| compound | theory | interface energy [J/m²] |
|---|---|---|
| Er5Ga3 in contact with InGaP2(001) | ML-r2SCAN | -1.57 |
| TaMoN on ZnTe(110) | ML-r2SCAN | 0.54 |
| Zr2Rh in contact with BP(001) | ML-r2SCAN | 0.19 |
| Hf5Sn3 in contact with Si(111) | ML-r2SCAN | 0.28 |
| IrSi in contact with 6H-SiC(000-1) | ML-r2SCAN | 1.60 |
| NbB2 in contact with diamond(110) | ML-r2SCAN | 4.19 |
| HfOs on Ga2AsP(001) | ML-r2SCAN | 0.99 |
| Ni3Si on InAs(001) | ML-r2SCAN | 1.25 |
| TiAl3 on Ge(111) | ML-r2SCAN | 1.00 |
| Zr3Co in contact with SiGe(110) | ML-r2SCAN | -0.68 |
| RhPb2 on AlGaAs2(110) | ML-r2SCAN | 0.65 |
| TiSi2 in contact with AlGaSb2(001) | ML-r2SCAN | 1.26 |